crystal  symmetry  functional  result
Ca₃Cu₃(PO₄)₄  P1̄  ML-r2SCAN shifted to the HSE06 gap  refractive index n (λ → ∞) 1.71
In₂Hf  I4/mmm  ML-DFT (r2SCAN)  volume-normalized absorption cross section of a small nanosphere in water (700–1350 nm) 4.15 μm²/μm³
Zr₃MoN₆  Cmc2₁  ML-DFT (r2SCAN)  maximum polar LO phonon wavenumber 891 1/cm
HfTaNb2  P4/mmm  ML-DFT (r2SCAN)  ε_2^inter(0.5 eV) 80